Learned estimates of DFT results for known or invented materials (not calculations)

We ran ML-r²SCAN+rVV10 on amorphous Sn53Ti26Si21 oxide (remark: a learned potential made the glass) and found that its ρ is 4.99 g cm⁻³. We ran ML-r2SCAN on a-B$_{12}$Co$_{82}$Zn$_6$ (remark: a learned potential made the glass) and found that its ρ is 8.54 g cm⁻³. We ran ML-r²SCAN+rVV10 on a-Si$_{0.48}$Al$_{0.36}$Y$_{0.16}$O$_x$N$_y$ (N/(N+O) = 0.77) (remark: a learned potential made the glass) and found that its ρ is 3.49 g cm⁻³. When amorphous Si36Zn27Ga26Te11 oxide is calculated with ML-r²SCAN+rVV10 (remark: a learned potential made the glass), the ρ is 4.04 g cm⁻³. We ran ML-r2SCAN on amorphous Fe51Si25Li24 (remark: a learned potential made the glass) and found that its ρ is 4.94 g cm⁻³. We ran ML-r²SCAN+rVV10 on amorphous Zn41In31Ga23Se5 oxide (remark: a learned potential made the glass) and found that its ρ is 5.90 g cm⁻³. When amorphous Si59Sn36B5 oxide is calculated with ML-r²SCAN+rVV10 (remark: a learned potential made the glass), the ρ is 3.60 g cm⁻³. When amorphous Ge37Sb27Zr36 is calculated with ML-r²SCAN+rVV10 (remark: a learned potential made the glass), the ρ is 6.43 g cm⁻³. When a-Hf$_{0.94}$Lu$_{0.06}$O$_{1.97}$ is calculated with ML-r²SCAN+rVV10 (remark: a learned potential made the glass), the ρ is 9.52 g cm⁻³. When amorphous Ge37Si18O38Te7 is calculated with ML-r²SCAN+rVV10 (remark: a learned potential made the glass), the ρ is 3.98 g cm⁻³. When amorphous Zr66Hf19Ti15 oxide is calculated with ML-r²SCAN+rVV10 (remark: a learned potential made the glass), the ρ is 6.09 g cm⁻³. When a-Ge$_{32}$Sb$_{10}$Si$_{27}$Te$_{31}$ is calculated with ML-r²SCAN+rVV10 (remark: a learned potential made the glass), the ρ is 4.85 g cm⁻³. We ran ML-r²SCAN+rVV10 on a-Sn$_{0.71}$In$_{0.22}$Zr$_{0.07}$O$_{1.89}$ (remark: a learned potential made the glass) and found that its ρ is 6.56 g cm⁻³. We ran ML-r²SCAN+rVV10 on amorphous Si50B21Ca18Y11 oxide (remark: a learned potential made the glass) and found that its ρ is 2.78 g cm⁻³. We ran ML-r²SCAN+rVV10 on amorphous Te70Nb24Bi6 oxide (remark: a learned potential made the glass) and found that its ρ is 5.50 g cm⁻³. When amorphous Ge41Al27Fe27Si5 oxide is calculated with ML-r²SCAN+rVV10 (remark: a learned potential made the glass), the ρ is 3.98 g cm⁻³. When a-Si$_{0.58}$B$_{0.22}$Ti$_{0.2}$O$_{1.89}$ is calculated with ML-r²SCAN+rVV10 (remark: a learned potential made the glass), the ρ is 2.36 g cm⁻³. When a-Si$_{0.83}$B$_{0.17}$O$_x$N$_y$ (N/(N+O) = 0.25) is calculated with ML-r²SCAN+rVV10 (remark: a learned potential made the glass), the ρ is 2.34 g cm⁻³. We ran ML-r²SCAN+rVV10 on a-Al$_{0.38}$Y$_{0.28}$Hf$_{0.23}$Ta$_{0.11}$O$_{1.725}$ (remark: a learned potential made the glass) and found that its ρ is 6.12 g cm⁻³. We ran ML-r²SCAN+rVV10 on a-Hf$_{0.58}$Al$_{0.34}$Ta$_{0.08}$O$_{1.87}$ (remark: a learned potential made the glass) and found that its ρ is 7.72 g cm⁻³. We ran ML-r²SCAN+rVV10 on amorphous Ga79Sb14Mg7 oxide (remark: a learned potential made the glass) and found that its ρ is 5.35 g cm⁻³. We ran ML-r²SCAN+rVV10 on a-Al$_{26}$S$_{53}$Te$_{21}$ (remark: a learned potential made the glass) and found that its ρ is 3.38 g cm⁻³. When a-Si$_{0.88}$Ba$_{0.05}$Al$_{0.04}$B$_{0.03}$O$_x$N$_y$ (N/(N+O) = 0.5) is calculated with ML-r²SCAN+rVV10 (remark: a learned potential made the glass), the ρ is 2.89 g cm⁻³. We ran ML-r²SCAN+rVV10 on a-Hf$_{0.47}$Al$_{0.29}$La$_{0.14}$W$_{0.1}$O$_{1.885}$ (remark: a learned potential made the glass) and found that its ρ is 7.13 g cm⁻³.